Estimates for ideal, clean interfaces

surrogate r2SCAN+rVV10 run on trigonal Ti2O (0001)/monoclinic Ga2Se3 (010) (remark: this method failed a lab check: work of separation) finished: work of interfacial separation = 2.7 J m⁻²
surrogate r2SCAN+rVV10 run on cubic PbF2 (110)/tetragonal PrOBr (001) finished: work of interfacial separation = 0.3 J m⁻²
surrogate r2SCAN+rVV10 run on orthorhombic WTe2 (001)/monoclinic CuNbO3 (110) (remark: this method failed a lab check: work of separation) finished: work of interfacial separation = 0.4 J m⁻²
surrogate r2SCAN+rVV10 run on hexagonal Ti2AlC (0001)/tetragonal TaO2 (101) finished: work of interfacial separation = 3.3 J m⁻²
surrogate r2SCAN+rVV10 run on P6/mmm ThIr5(10-10) on P63/mmc Tm(10-11) finished: work of interfacial separation = 4.9 J m⁻²
surrogate r2SCAN+rVV10 run on distorted antiperovskite Ca3AsN (100)/B3 BeTe (110) finished: work of interfacial separation = 0.4 J m⁻²
surrogate r2SCAN+rVV10 run on NiAl (110) bonded to MoO2 (010) (remark: this method has passed no lab check, and failed one on pairs that react) finished: work of separation (WoS) = 1.2 J m⁻²
surrogate r2SCAN+rVV10 run on orthorhombic ZrSi (001)/tetragonal Nb5Ge3 (101) finished: work of interfacial separation = 4.1 J m⁻²
surrogate r2SCAN+rVV10 run on cubic TiIr3 (100)/monoclinic LaTaO4 (001) (remark: this method failed a lab check: work of separation) finished: work of interfacial separation = 1.8 J m⁻²
surrogate r2SCAN+rVV10 run on hexagonal Ru (0001)/hexagonal CdS (0001)B (remark: this method failed a lab check: work of separation) finished: work of interfacial separation = 2.7 J m⁻²
surrogate r2SCAN+rVV10 run on MgCu2-type NdPt2 (110)/distorted antiperovskite Ca3AsN (100) (remark: this method failed a lab check: work of separation) finished: work of interfacial separation = 1.8 J m⁻²
surrogate r2SCAN+rVV10 run on orthorhombic ScSi (010)/rhombohedral Sb2TeSe2 (0001) (remark: this method failed a lab check: work of separation) finished: work of interfacial separation = 1 J m⁻²
surrogate r2SCAN+rVV10 run on tetragonal PdHg (101)/t-ZrO2 (101) (remark: this method failed a lab check: work of separation) finished: work of interfacial separation = 0.7 J m⁻²
surrogate r2SCAN+rVV10 run on rhombohedral PtTe (0001)/tetragonal Ba2ZnN2 (001) (remark: this method failed a lab check: work of separation) finished: work of interfacial separation = 1 J m⁻²
surrogate r2SCAN+rVV10 run on cubic Co2MnGa (110)/tetragonal InGaP2 (100) [zincblende (110)] (remark: this method failed a lab check: work of separation) finished: work of interfacial separation = 2.4 J m⁻²
surrogate r2SCAN+rVV10 run on hexagonal Ru (0001)/cubic GaP (100) (remark: this method failed a lab check: work of separation) finished: work of interfacial separation = 3.5 J m⁻²
surrogate r2SCAN+rVV10 run on hexagonal Hf (10-11)/hexagonal Hf3Al3C5 (0001) finished: work of interfacial separation = 3.8 J m⁻²
surrogate r2SCAN+rVV10 run on MgCu2-type YNi2 (111)/D0a Cu3Al (021) finished: work of interfacial separation = 3.2 J m⁻²
surrogate r2SCAN+rVV10 run on TaN (11-20) [P-62m]/cubic Si (100) (remark: this method failed a lab check: work of separation) finished: work of interfacial separation = 2.3 J m⁻²
surrogate r2SCAN+rVV10 run on Im-3m Nb(100) on I-43d Cu15Si4(110) finished: work of interfacial separation = 3.9 J m⁻²
surrogate r2SCAN+rVV10 run on tetragonal Pt2Si (100)/hexagonal PtSb (10-10) finished: work of interfacial separation = 1.5 J m⁻²
surrogate r2SCAN+rVV10 run on Cr(110) on O-ended PdCoO2(0001) (delafossite structure) (remark: this method has passed no lab check, and failed one on pairs that react) finished: work of separation (WoS) = 4.8 J m⁻²
surrogate r2SCAN+rVV10 run on Cu3Au-type NbIr3 (100)/tetragonal Zr3Te (100) finished: work of interfacial separation = 4.7 J m⁻²
surrogate r2SCAN+rVV10 run on cubic TiC (100)/trigonal Se (10-10) (remark: this method failed a lab check: work of separation) finished: work of interfacial separation = 0.9 J m⁻²
surrogate r2SCAN+rVV10 run on tetragonal MoSi2 (001)/cubic Sc2O3 (100) (remark: this method failed a lab check: work of separation) finished: work of interfacial separation = 1.6 J m⁻²
surrogate r2SCAN+rVV10 run on cubic CoGa (110)/tetragonal TaP (001) finished: work of interfacial separation = 4.3 J m⁻²
surrogate r2SCAN+rVV10 run on P6/mmm TaB2(0001) on Pnma GdAlO3(110) (remark: this method failed a lab check: work of separation) finished: work of interfacial separation = 1.9 J m⁻²
surrogate r2SCAN+rVV10 run on hexagonal Ti (10-10)/monoclinic In2Ge2O7 (110) (remark: this method failed a lab check: work of separation) finished: work of interfacial separation = 4.4 J m⁻²
surrogate r2SCAN+rVV10 run on hexagonal Co (10-10)/3C-Ag (111) finished: work of interfacial separation = 2.8 J m⁻²
surrogate r2SCAN+rVV10 run on tetragonal AgAuF4 (112)/cubic CeO2 (111) finished: work of interfacial separation = 0.7 J m⁻²
surrogate r2SCAN+rVV10 run on face-centered cubic Ac (111)/fcc Cu (111) finished: work of interfacial separation = 2.6 J m⁻²
surrogate r2SCAN+rVV10 run on tetragonal NbPd3 (001)/cubic Laves phase LuIr2 (100) finished: work of interfacial separation = 5.1 J m⁻²